Machine-learning estimates, not calculations

We ran ML-predicted HSE06 on the As_O substitutional defect directly beside Ta at a site normally held by Hf in monoclinic HfO2 (space group P21/c) and found that its binding energy (positive if they attract) (As_O(+5) + Ta_Hf(+1) → As_O–Ta_Hf(+6)) is -0.94 eV. When the Ga_Ge-Zn_Ge pair in quartz-type GeO2 is calculated with estimated HSE06, the binding energy of the complex formed via Ga_Ge(-1) + Zn_Ge(-2) → Ga_Ge–Zn_Ge(-3) is -1.52 eV. We ran ML-predicted HSE06 on Ag on Zr's site next to interstitial N in monoclinic ZrO2 (space group P21/c) and found that its binding energy with the Fermi level at mid-gap is 1.63 eV. We ran surrogate HSE06 on the F-on-O substitution and substitutional Ta on the La site on neighbouring sites in A-type La2O3 and found that its complex binding energy for total charge -1 is 0.54 eV. We ran estimated HSE06 on a complex of Sn on the Ge site and Zn replacing a Ge atom in diamond-cubic Ge and found that its binding energy (positive if they attract) (Sn_Ge(0) + Zn_Ge(-2) → Sn_Ge–Zn_Ge(-2)) is -0.08 eV. We ran ML-estimated HSE06 on the F_S-Fe_i complex in bulk 2H-MoS2 and found that its binding energy (attraction positive) for F_S(0) + Fe_i(0) → F_S–Fe_i(0) is 0.9 eV. We ran ML-estimated HSE06 on the F_i-H_i complex in bulk 2H-WS2 and found that its energy lowering upon pairing, F_i(-1) + H_i(+1) → F_i–H_i(0) is 1.09 eV. We ran ML-predicted HSE06 on carbon on the nitrogen site paired with a zinc atom occupying a boron site in c-BN and found that its binding energy of the 0 complex is 1.08 eV. When Li on B's site next to Re on B's site in cubic BAs (space group F-43m) is calculated with estimated HSE06, the E_B (neutral) is 2.36 eV. We ran ML-HSE06 on the H_i defect paired with Be on the Ga sublattice at nearest-neighbour distance in wurtzite GaN (space group P63mc) and found that its charge-conserving binding energy for Be_Ga(-1) + H_i(+1) → Be_Ga–H_i(0) is 1.64 eV. We ran estimated HSE06 on a complex of a vacant O site and an extra Li atom between lattice sites at nearest-neighbour separation in theta-Al2O3 (space group C2/m) and found that its binding energy (positive if they attract) (v_O(0) + Li_i(+1) → v_O–Li_i(+1)) is 0.56 eV. When an extra, interstitial Cu atom beside substitutional Al on the Ga sublattice in β-Ga2O3 is calculated with ML-predicted HSE06, the binding energy with the Fermi level at mid-gap is 0.04 eV. We ran ML-predicted HSE06 on Ag on Cd's site next to interstitial Be in zinc-blende CdTe and found that its binding energy, neutral complex from neutral partners is 2.19 eV. We ran ML-predicted HSE06 on a single C interstitial and Si substituting for Zn side by side in B4 ZnO and found that its complex binding energy with E_F at the valence band's top is -1.8 eV. We ran estimated HSE06 on a nearest-neighbor pair of a Ta atom occupying a Hf site and substitutional Ba on the Si sublattice in hafnon, HfSiO4 and found that its stabilization energy of the pair in Ba_Si(+2) + Ta_Hf(+1) → Ba_Si–Ta_Hf(+3) is -0.07 eV. When a complex of a Ga_O substitution and a K_i interstitial in α-quartz SiO2 is calculated with ML-predicted HSE06, the binding energy of the 0 complex is 1.69 eV. We ran estimated HSE06 on the La-on-Zn substitution with N on the O sublattice as its nearest neighbour in crystalline InGaZnO4, with Ga and Zn ordered in rows and found that its binding energy (positive if they attract) (La_Zn(+1) + N_O(+2) → La_Zn–N_O(+3)) is -0.49 eV. When B on C's site next to interstitial Cu in diamond is calculated with surrogate HSE06, the binding energy (attraction positive) for B_C(-1) + Cu_i(+1) → B_C–Cu_i(0) is 1.64 eV. We ran ML-HSE06 on the nearest-neighbour pair of Sr substituting for Al and Ga on the Al sublattice in wurtzite AlN (space group P63mc) and found that its complex binding energy, Ga_Al(0) + Sr_Al(0) → Ga_Al–Sr_Al(0) is 0.07 eV. We ran ML-predicted HSE06 on the nearest-neighbour pair of Cu on the Hf sublattice and the H interstitial in HfZrO4 (space group Pc) (an ordered alloy) and found that its binding energy (positive if they attract) (Fermi level at the conduction band's bottom) is 0.1 eV. When Zn replacing a La atom beside substitutional Ga on the Al sublattice in rhombohedral LaAlO3 is calculated with ML-predicted HSE06, the binding energy (positive if they attract) (Ga_Al(0) + Zn_La(+1) → Ga_Al–Zn_La(+1)) is 0.18 eV. When the Be_C substitutional defect adjacent to the F_C substitutional defect in 4H-SiC is calculated with ML-predicted HSE06, the binding energy (attraction positive) for Be_C(-1) + F_C(+1) → Be_C–F_C(0) is 2.3 eV. When Y substituting for Ga and Cr at an interstitial site side by side in zinc-blende GaAs is calculated with ML-HSE06, the neutral complex dissociation energy is 0.22 eV. When a complex of barium replacing an indium atom and a N_P substitution in zinc-blende InP is calculated with ML-predicted HSE06, the binding energy (positive if they attract) (Fermi level at the conduction band's bottom) is 0.73 eV.